Machine-learning estimates, not calculations

With surrogate r²SCAN+rVV10, we obtain for R-3 Y6WO12(01-12) on P21/c Ba3P14(010) a work of interfacial separation of 1.12 J/m².
Calculations on the FeB-type ZrGe(010)/tetragonal Mo2N(001) interface with surrogate r²SCAN+rVV10 yield a work of interfacial separation of 3.04 J/m².
Calculations on Fm-3m ThP(100) on Cmc21 Sr2Nb2O7(010) with surrogate r²SCAN+rVV10 (remark: this method failed a lab check: work of separation) yield a work of interfacial separation of 1.17 J/m².
With surrogate r²SCAN+rVV10, we obtain for the cubic TaN(100)/tetragonal Ag2BaGeS4(001) interface (remark: this method failed a lab check: work of separation) a work of interfacial separation of 1.01 J/m².
With surrogate r²SCAN+rVV10, we obtain for P21212 Pd7Se4(010) on P-3m1 CaMg2N2(10-11) (remark: this method failed a lab check: work of separation) a work of interfacial separation of 1.55 J/m².
Calculations on the cubic GaSb(110)/cubic pyrochlore Ca2Ta2O7(110) interface with surrogate r²SCAN+rVV10 yield a work of interfacial separation of 0.42 J/m².
Calculations on the trigonal ZrTe2(0001)/hexagonal Hf5Ge3(0001) interface with surrogate r²SCAN+rVV10 yield a work of interfacial separation of 1.66 J/m².
Calculations on the hexagonal VB2(10-12)/full-Heusler Co2MnSn(100) interface with surrogate r²SCAN+rVV10 yield a work of interfacial separation of 5.02 J/m².